Machine-learning estimates, not calculations

| Crystal | Space group | System | Theory | Remark | Result |
|---|---|---|---|---|---|
| sphalerite (ZnS) | - | C–vacancy complex (C_S–V_Zn) | surrogate DFT-HSE06 | shallow levels aren't counted | donor ionization energy (+1/0) 2.59 eV |
| diamond (C) | - | O–Cu complex (O_C–Cuᵢ) | surrogate DFT-HSE06 | - | pairing energy (energy cost of separating the pair) for neutral defects 3.38 eV |
| alpha-Al₂O₃ | - | Si–Sn complex (Si_O–Sn_Al) | ML-predicted DFT-HSE06 | - | pairing energy (energy cost of separating the pair) for (Si_O–Sn_Al)⁺⁷ from Si_O⁺⁶ + Sn_Al⁺¹ -2.73 eV |
| GaN (gallium nitride) | - | Fe–Ti complex (Fe_Ga–Ti_Ga) | ML-predicted DFT-HSE06 | - | pairing energy (energy cost of separating the pair) for EF at midgap 0.07 eV |
| ordered Hf₀.₅Zr₀.₅O₂ | Pc, #7 | Al–Na complex (Al_Hf–Na_Hf), an ordered alloy | ML-estimated DFT-HSE06 | shallow levels aren't counted | acceptor ionization energy (0/−1) 1.14 eV |
| InGaZnO₄ (indium gallium zinc oxide) | P2/m, #10 | La–W complex (La_Zn–W_In), an ordered alloy | ML-predicted DFT-HSE06 | - | pairing energy (energy cost of separating the pair) for (La_Zn–W_In)⁺² from La_Zn⁺¹ + W_In⁺¹ -0.15 eV |
| hexagonal La₂O₃ | - | B–In complex (B_La–In_La) | ML-DFT-HSE06 | - | pairing energy (energy cost of separating the pair) for (B_La–In_La)⁺³ from B_La⁺² + In_La⁺¹ 0.48 eV |
| Ge | - | vacancy-assisted diffusion of substitutional Ni on Ge sites, q=-1 | estimated DFT-r2SCAN | - | migration barrier 0.81 eV |
| ZnO (zinc oxide) | - | Ga–Ni complex (Ga_Zn–Niᵢ) | estimated DFT-HSE06 | - | pairing energy (energy cost of separating the pair) for neutral defects -0.01 eV |
| 3C-SiC | F-43m | Te on C's site next to a vacancy of C | ML-DFT-HSE06 | shallow levels aren't counted | transition level (+4/+2) above Ev 0.62 eV |
| diamond cubic Si | Fd-3m | interstitial Fe next to interstitial vanadium (V, which isn't a vacancy) | surrogate DFT-HSE06 | shallow levels aren't counted | double donor level (+2/+1) above Ev 0.31 eV |
| BAs | F-43m, #216 | diffusion of interstitial vanadium, zinc-blende, q=+2 | ML-predicted DFT-r2SCAN | - | migration barrier 2.05 eV |